Approximate values: calculated results with some random noise added.

Approximate r2SCAN+rVV10 with HSE06 band edges predicts the valence band lineup (SiC2N4 measured from HgCdO2) for a SiC2N4(100) [Pn-3m]/HgCdO2(100) [C2/m] junction to be -0.8 eV.
Note that the approximate r2SCAN+rVV10 with HSE06 band edges valence band lineup (SrZrO3 measured from ZnGa2Te4) for a SrZrO3(010) [Pnma]/ZnGa2Te4(100) [I-4] junction is about -1.3 eV.
The predicted valence band lineup (RuTe2 measured from BeO) for Pa-3 RuTe2(100) on P63mc BeO(11-20), using approximate r2SCAN+rVV10 with HSE06 band edges, is about 3.13 eV.
With the approximate r2SCAN+rVV10 with HSE06 band edges functional, the valence band lineup (La2SiO5 measured from Mg2Ge) for a La2SiO5(100) [P21/c]/Mg2Ge(111) [Fm-3m] junction works out to about -3.9 eV.
Approximate r2SCAN+rVV10 with HSE06 band edges puts the valence band lineup (K2S measured from HfO2) for a K2S(110) [Fm-3m]/HfO2(100) [P42/nmc] junction at 1.3 eV.
The approximate r2SCAN+rVV10 with HSE06 band edges data give the valence band lineup (SnS2 measured from Ba3P14) for a SnS2(0001) [P-3m1]/Ba3P14(10-1) [P21/c] junction as about -0.61 eV.
The approximate r2SCAN+rVV10 with HSE06 band edges valence band lineup (BaS measured from SrAgP) for a BaS(100) [Fm-3m]/SrAgP(10-12) [P63/mmc] junction is -2.8 eV.
The value we adopt for the approximate r2SCAN+rVV10 with HSE06 band edges valence band lineup (ZrSe2 measured from AlP) of a ZrSe2(0001) [P-3m1]/AlP(111)A [F-43m] junction is about -0.17 eV.
If approximate r2SCAN+rVV10 with HSE06 band edges is used for a KHoS2(10-14) [R-3m]/ZnTe(110) [F-43m] junction (remark: 4f levels left out), the resulting valence band lineup (KHoS2 measured from ZnTe) is about -0.8 eV.
In the approximate r2SCAN+rVV10 with HSE06 band edges description of a C(100) [Fd-3m]/ZrO2(001) [P42/nmc] junction, the valence band lineup (C measured from ZrO2) is 3.79 eV.
For a GdAlO3(001) [Pnma]/LiCl(100) [Fm-3m] junction (remark: 4f levels left out), we find the approximate r2SCAN+rVV10 with HSE06 band edges valence band lineup (GdAlO3 measured from LiCl) to be about 0.46 eV.
Evaluating the valence band lineup (MgMoN2 measured from Al2O3) for a MgMoN2(10-12) [P63/mmc]/Al2O3(100) [C2/m] junction with approximate r2SCAN+rVV10 with HSE06 band edges gives 2.9 eV.
Turning to a SrBr2(110) [P4/n]/CdCN2(01-12) [R-3m] junction, the approximate r2SCAN+rVV10 with HSE06 band edges valence band lineup (SrBr2 measured from CdCN2) amounts to about -1.29 eV.
Approximate r2SCAN+rVV10 with HSE06 band edges valence band lineup (InP measured from GdAlO3) for F-43m InP(110) on Pnma GdAlO3(100) (remark: 4f levels left out): about 3.21 eV.
According to approximate r2SCAN+rVV10 with HSE06 band edges, the valence band lineup (PbSe measured from SnO2) for Fm-3m PbSe(100) on P42/mnm SnO2(100) equals about 3.51 eV.
If you need the valence band lineup (BAs measured from PbO) for F-43m BAs(110) on Pbcm PbO(100), approximate r2SCAN+rVV10 with HSE06 band edges gives about 0.7 eV.
